Ca6Sn2Ge (space group P-62m), aluminum-for-germanium substitution (AlGe); ML-r2SCAN with HSE06 band edges (remark: further charges may be stable); (+1/0) CTL above the VBM: 0.01 eV
La3Zn3Ge2SbO14 (space group P321); ML-HSE06; high-frequency dielectric constant: 3.54
amorphous SiO2/HfO2 gate stack with 75% Ta–25% La oxide dipole layer; ML-r²SCAN (remark: a learned potential made the glass; this method failed a lab check; the HfO2 is largely crystalline); ΔVT: -0.264 V
Al-Bi-La-O glass (cation ratio Al:Bi:La = 43:40:17); ML-r2SCAN+rVV10 (remark: a learned potential made the glass); formation energy relative to the pure elements: -2.56 eV/atom
Sn3Sb8 (space group R-3m); ML-r2SCAN+rVV10; Drude plasma energy ħΩ_p: 3.77 eV
RhCu (space group P3m1), Cu and Rh on each other's sites, charge: 0; ML-r²SCAN; ΔE for site exchange of a nearby atom pair: -0.13 eV
TiMnO3 (space group P2_1/m), manganese self-interstitial (Mn(i)); ML-HSE06 (remark: further charges may be stable); (+1/0) CTL above the VBM: 2.92 eV
Al0.3125Ga0.6875P/In0.125Al0.875As on AlAs(001); ML-HSE06 + SOC (remark: this method failed a lab check); valence band offset of Al0.3125Ga0.6875P with respect to In0.125Al0.875As: -0.01 eV
ZrNb2Cu2Pd6Au (space group I4/mmm); ML-r²SCAN; incompressibility: 189 GPa
ML germanium selenide in contact with cadmium(10-10); ML-r2SCAN+rVV10 with HSE06 band edges (remark: this method failed a lab check); n-type SBH: 0.76 eV
zinc selenate (space group Pccn); ML-r²SCAN (remark: without LO-TO splitting); highest Γ-point phonon frequency: 932 1/cm
IrNi8 (space group I4/mmm), (301) surface plane; ML-r²SCAN; work function φ: 5.06 eV